Approximate values from a learned model for real and hypothetical materials (not simulated directly):

According to ML-r²SCAN, a dilute Au solute in Sn in I41/amd has a solution enthalpy referenced to the pure solute element of 0.1 eV.

At the ML-r²SCAN level, a dilute Al solute in Nb shows a solution enthalpy referenced to the pure solute element of -0.7 eV.

At the ML-r²SCAN level, a dilute Cu solute in Ir in Fm$\bar{3}$m, cubic shows a solution enthalpy referenced to the pure solute element of 0.5 eV.

According to ML-r²SCAN, a dilute In solute in Mo has a solution enthalpy referenced to the pure solute element of 0.8 eV.

According to ML-r²SCAN, a dilute In solute in Rh in Fm-3m has a solution enthalpy referenced to the pure solute element of -0.4 eV.

According to ML-r²SCAN, a dilute Hf solute in Zr in P6$_3$/mmc, hexagonal has a solution enthalpy referenced to the pure solute element of 0.1 eV.

According to ML-r²SCAN, a dilute Si solute in W has a solution enthalpy referenced to the pure solute element of 0.5 eV.

At the ML-r²SCAN level, a dilute Rh solute in Au shows a solution enthalpy referenced to the pure solute element of 0.5 eV.

According to ML-r²SCAN+rVV10, a dilute Sr solute in Sb in R$\bar{3}$m, rhombohedral has a solution enthalpy referenced to the pure solute element of -1.2 eV.

According to ML-r²SCAN, a dilute Sn solute in ω-Ti has a solution enthalpy referenced to the pure solute element of -1.1 eV.

According to ML-r²SCAN, a dilute Al solute in face-centered tetragonal In has a solution enthalpy referenced to the pure solute element of 0.6 eV.

According to ML-r²SCAN, a dilute Al solute in Pt has a solution enthalpy referenced to the pure solute element of -3.0 eV.

According to ML-r²SCAN, a dilute Al solute in Pd has a solution enthalpy referenced to the pure solute element of -2.7 eV.

According to ML-r²SCAN, a dilute Sn solute in Tb in P63/mmc has a solution enthalpy referenced to the pure solute element of -1.8 eV.